{"formula": "Ca₅GeSb₂", "sg": "Pnma, No. 62", "case": "at 300 K", "xc": "ML-r²SCAN", "isotopically pure lattice thermal conductivity [W/(m K)]": 1.44}
{"formula": "H₁₂C₁₃BrO₂", "sg": "P1̄, No. 2", "xc": "ML-r²SCAN", "mean lattice thermal conductivity with one isotope of each element at 300 K by the Boltzmann equation in r2SCAN [W/(m K)]": 1.49}
{"formula": "NiPd(AcO3)2", "sg": "R-3", "case": "at 300 K", "xc": "ML-r²SCAN+U", "isotopically pure lattice thermal conductivity [W/(m K)]": 2.07}
{"formula": "Bi2In2Te3Se3", "sg": "R3m", "xc": "ML-r²SCAN+rVV10", "mean lattice thermal conductivity with one isotope of each element at 300 K by the Boltzmann equation in r2SCAN [W/(m K)]": 0.97}
{"formula": "Pb3AgBiO6", "sg": "Cc", "case": "at 300 K", "xc": "ML-r²SCAN", "isotopically pure lattice thermal conductivity [W/(m K)]": 0.96}
{"formula": "ordered Ba₀.₇₅Ca₀.₂₅O", "sg": "Imm2, No. 44", "xc": "ML-r²SCAN", "mean lattice thermal conductivity with one isotope of each element at 300 K by the Boltzmann equation in r2SCAN [W/(m K)]": 3.5}
{"formula": "ZnSnS₂", "sg": "P6₃mc, No. 186", "xc": "ML-r²SCAN+rVV10", "mean lattice thermal conductivity with one isotope of each element at 300 K by the Boltzmann equation in r2SCAN [W/(m K)]": 3.8}
{"formula": "LaCd₃PSe₃", "sg": "P1, No. 1", "case": "at 300 K", "xc": "ML-r²SCAN+rVV10", "isotopically pure lattice thermal conductivity [W/(m K)]": 1.02}
{"formula": "orthorhombic strontium fluoride", "case": "at 300 K", "xc": "ML-r²SCAN", "isotopically pure lattice thermal conductivity [W/(m K)]": 2.60}
{"formula": "Rb₂Mn(IO₃)₆", "sg": "R3̄, No. 148", "case": "at 300 K", "xc": "ML-r²SCAN", "isotopically pure lattice thermal conductivity [W/(m K)]": 1.12}
{"formula": "Tl₃BiO₃", "sg": "P2₁/m, No. 11", "xc": "ML-r²SCAN+rVV10", "mean lattice thermal conductivity with one isotope of each element at 300 K by the Boltzmann equation in r2SCAN [W/(m K)]": 0.89}
{"formula": "NaGe", "sg": "C2/c", "case": "at 300 K", "xc": "ML-r²SCAN", "isotopically pure lattice thermal conductivity [W/(m K)]": 0.59}